{"compound": "Sc2AsSe", "space_group": "P3m1", "method": "ML-r²SCAN", "bulk modulus B [GPa]": 87}
{"compound": "a-ZnO–In2O3–GeO2–Ga2O3 (50.3 mol% ZnO, 18.4 mol% In2O3, 27 mol% GeO2, 4.3 mol% Ga2O3)", "method": "ML-r²SCAN", "remark": "a learned potential made the glass", "ε(0)": 12.9}
{"compound": "Gd3Mg15Ti2Sb14(100) surface", "space_group": "Fddd", "method": "ML-r²SCAN", "workfunction [eV]": 3.93}
{"compound": "ZrTa3As4", "space_group": "Pm-3m", "method": "ML-PBEsol", "bulk modulus B [GPa]": 167}
{"compound": "Mg2Cd3SiO4(PO4)2", "space_group": "I41/acd", "method": "ML-r2SCAN+rVV10", "predicted electronic band gap [eV]": 3.34}
{"compound": "Eu2RuH6(331) surface", "space_group": "Fm-3m", "system": "from the bulk band edges", "method": "ML-HSE06", "E_vac − E_VBM [eV]": 3.61}
{"compound": "GaSb0.8125As0.1875/AlSb0.6875As0.3125, coherently strained to (001)-oriented In0.81Al0.19As", "method": "ML-HSE06 + spin-orbit coupling", "remark": "this method failed a lab check", "band offset VBM(GaAs0.1875Sb0.8125) − VBM(AlAs0.3125Sb0.6875) [eV]": 0.54}
{"compound": "Sr5Ca3Mn3Ti5O24", "space_group": "P1", "method": "ML-HSE06, on the structure from r2SCAN+U", "electronic contribution to the dielectric constant": 5.70}
{"compound": "BaSrDy4O8", "space_group": "Pmc21", "method": "ML-r2SCAN+rVV10", "low-frequency dielectric constant": 19.4}
{"compound": "a-Ge30Te33Se37 (at.%)", "method": "ML-r2SCAN+rVV10", "remark": "a learned potential made the glass", "mass density [g/cm^3]": 4.78}
{"compound": "Ti10Ag3Ir8", "space_group": "Imm2", "system": "neutral Va_Ag center, Ag-rich regime", "method": "ML-r²SCAN", "formation energy [eV]": 0.66}
{"compound": "monolayer BiOCl contacted by Cr(110)", "method": "ML-r2SCAN+rVV10", "work of separation without relaxation [J/m2]": 1.52}
{"compound": "Sr3Fe2O5Te", "space_group": "P-1", "method": "ML-r2SCAN+rVV10", "bulk modulus B [GPa]": 73}
{"compound": "PdSeS", "space_group": "P2", "system": "at 300 kelvin", "method": "ML-r2SCAN+rVV10", "isotope-pure lattice thermal conductivity (LTC) [W/(m K)]": 12.7}
{"compound": "Al8SbAs7", "space_group": "F-43m", "method": "ML-HSE06 + spin-orbit coupling", "mh [m_e]": 0.51}
{"compound": "Rh15CuMnBi7", "space_group": "R3m", "method": "ML-r²SCAN", "bulk modulus B [GPa]": 161}